Estimates, from a fitted model

Columns: ML-estimated electron affinity [electron-volts]; ML-estimated atomic volume Ω [Å³]; ML-estimated Debye temperature θ_D [kelvins]
Zn0.98Sn1.02N2 4.78 13.50 452
SnH6CNF3 2.39 10.12 251
Mg4In6TeSe12 4.45 28.0 196
Zr1.95Hf0.05Se0.98S3.02 5.16 23.2 256
Zn0.36Sn1.64N2 4.20 14.28 398
Al2W2O9 4.17 12.17 501
SnH5CO3N2 2.82 9.99 306
Ar0.95Br0.05 0.46 37.9 105
K2RbZnH5 0.64 18.65 267
BaNa2Br4 0.98 31.5 177
InH6CBr3N 3.28 16.63 164
In0.4La0.6AlN2 1.71 13.24 507